Estimates, from a fitted model

Columns: ML-estimated band gap [eV]; ML-estimated thermal conductivity [W/(cm K)]; ML-estimated volume per atom [Å³]
Sr0.98Eu0.02Al4O7 (space group C2/c) = 6.11 0.0501 13.05
Ba₂P₂S₅ = 3.16 0.0121 26.3
SnC = 1.62 1.61 15.80
TiSeO = 0.51 0.0420 17.16
Ba2As1.74Bi0.26Se5 = 1.34 0.00497 29.6
KTiAsS₅ = 1.53 0.0116 24.0
CsY7Te11 = 1.07 0.0113 35.3
Mg₀.₈Ca₀.₂O = 7.08 0.113 10.28
NaMnO₄ = 2.01 0.0272 14.11
Li₂MnSe₃ = 1.16 0.0132 19.45
LaO₂ (space group P4/nmm, No. 129) = 4.36 0.058 14.94
Hf₀.₃₇Tl₀.₄₈ZnCu₁.₄₇Si₀.₆₄Se₄ = 1.75 0.0082 22.6
Cs₄PdBr₆ (space group R-3c, No. 167) = 2.02 0.00446 39.3
Pr0.05La0.95AlOSe2 = 2.56 0.0157 21.2
Eu₈Pb₅S₁₇ (space group C2/c, No. 15) = 1.24 0.0119 24.3
ScI₃ = 2.76 0.0124 38.3